Estimates, from a fitted model

Columns: ML-estimated band gap [eV]; ML-estimated energy of formation [eV atom⁻¹]; ML-estimated highest phonon frequency [cm⁻¹]; ML-estimated thermal conductivity [W/(m K)]; ML-estimated Young's modulus [GPa]
K3MoO4F: 4.66 -2.4 938 1.37 36.1
LiCdP13Se4S30: 2.53 -0.34 643 1.56 21.1
TbZn3GaS6: 3.00 -1.3 396 1.65 82
NaZn0.9Cu0.1O6H9 (space group P-1): 3.82 -1.2 3453 2.06 36.3
Ni0.7Cu0.3O (space group P63mc): 1.99 -1.1 574 9.5 173
Ti2Er2Se7: 0.27 -1.6 272 0.82 75
Ge0.43Sn0.57O2 (space group P42/mnm): 3.93 -2.0 841 39.9 294
SrZn1.6Cd0.4P2: 1.65 -0.78 308 3.29 104
Bi12NbCl20: 1.53 -0.9 278 0.53 23.8
CrIn2CoO6: 1.77 -1.9 668 3.71 188
Ba3LaTeO6: 3.54 -2.8 636 0.99 90
KGaS2 (space group I-42d): 3.74 -1.2 386 3.09 36.5
Tl0.8In0.78Sn0.22Se2: 1.73 -0.54 234 0.419 32.7
EuF3Li: 3.72 -3.8 392 2.85 100
RbGdSnS4: 2.69 -1.4 369 1.03 35.7
Mg1.07Ga1.92Fe0.02O4: 4.81 -2.6 725 10.9 230
LaAsS2O: 2.22 -1.9 609 1.55 65
W2SI2O11: 2.98 -1.5 1156 1.79 62
SrZn2TeH8 (space group P42/mmc): 2.82 -0.26 1879 1.61 38.0
FeF0.05Cl1.95 (space group R-3m): 3.76 -1.2 356 2.43 36.6
YZnAgSe3: 1.90 -1.2 217 0.89 63
Cu1.2Ba1.8B7IO13: 2.90 -2.6 1584 2.57 78
AgGa0.3In0.7Te2: 1.06 -0.30 196 1.07 41.4
CsYS2: 3.89 -2.2 281 2.26 69
Lu0.94Ho0.06VO4: 3.76 -3.1 901 7.0 148
Gd2MgO4 (space group I4/mmm): 5.60 -3.6 624 3.24 196
Mg0.15Zn0.85Te: 2.42 -0.66 272 4.17 55
HfHg3Se2Br6 (space group P21/c): 2.43 -0.9 265 0.359 21.9
Se3Ga4: 1.37 -0.59 279 1.58 63
Cd0.9894Bi0.0222S0.0494Se0.939: 1.70 -0.70 233 3.26 42.0
YbCo0.05Cu0.95O3 (space group P63cm): 1.78 -2.2 672 4.45 142
V2Cu3S0.32O7.68: 1.52 -1.7 985 1.95 82